{"formula": "In0.4375Ga0.5625As–CdS0.5625Se0.4375 heterointerface on a (001) InP substrate", "xc": "ML-HSE06+SOC", "remark": "this method failed a lab check", "electron barrier from the first layer into the second [eV]": 0.00}
{"formula": "triclinic KNaV2H4O8(001) surface", "sg": "No. 2", "xc": "ML-r2SCAN+rVV10", "ionization potential [eV]": 7.02}
{"formula": "tetragonal LaIrInGa4(100) surface", "sg": "No. 123", "xc": "ML-r2SCAN meta-GGA", "surface energy [J/m2]": 1.01}
{"formula": "Cs3K2AuBi2", "sg": "R-3m", "xc": "ML-r2SCAN meta-GGA", "hole mass [m_e]": 1.29}
{"formula": "MgRh on InAlP2(001)", "xc": "ML-r2SCAN with HSE06 band edges", "remark": "this method failed a lab check", "electron barrier [eV]": 1.08}
{"formula": "tetragonal CuAu(101)/olivine-type BeAl2O4(101) interface", "xc": "ML-r2SCAN+rVV10 with HSE06 band edges", "remark": "this method failed a lab check", "electron barrier [eV]": 4.61}
{"formula": "orthorhombic NaH2AsO4(100) surface", "sg": "No. 33", "xc": "ML-r2SCAN meta-GGA", "surface energy [J/m2]": 0.33}
{"formula": "monoclinic YZnAgSe3", "sg": "No. 4", "xc": "ML-r2SCAN meta-GGA", "electron effective mass [m_e]": 0.50}
{"formula": "amorphous SiO2/HfO2 with an oxide layer of 50% Dy and 50% Gd", "xc": "ML-r2SCAN meta-GGA", "remark": "a learned potential made the glass; this method failed a lab check; the HfO2 is largely crystalline", "threshold shift [V]": -0.416}
{"formula": "cubic InSb(110)/B20 PdGa(111)", "xc": "ML-r2SCAN+rVV10", "remark": "this method failed a lab check", "work of separation [J/m²]": 1.69}
{"formula": "monoclinic LiBeN", "sg": "No. 14", "case": "Co_Li defect", "xc": "ML-HSE06 hybrid DFT", "remark": "further charges may be stable", "transition level above valence band (0/-1) [eV]": 3.73}
{"formula": "amorphous SiAlOx (Si:Al = 60:40)", "xc": "ML-r2SCAN+rVV10", "remark": "a learned potential made the glass", "formation energy [eV/atom]": -3.02}
{"formula": "tetragonal Y3MgN3", "sg": "No. 123", "xc": "ML-DFT (PBEsol)", "bulk modulus [GPa]": 132}
{"formula": "monoclinic Li3Y2PuS6", "sg": "No. 12", "xc": "ML-r2SCAN meta-GGA", "mean lattice thermal conductivity with one isotope of each element at 300 K by the Boltzmann equation in r2SCAN [W/(m K)]": 2.10}
{"formula": "triclinic EuZrAsPO8", "sg": "No. 2", "xc": "ML-HSE06 hybrid DFT", "predicted band gap [eV]": 2.11}
{"formula": "amorphous Si81Mg19 oxynitride with 36% N", "xc": "ML-r2SCAN+rVV10", "remark": "a learned potential made the glass", "Young's modulus [GPa]": 133}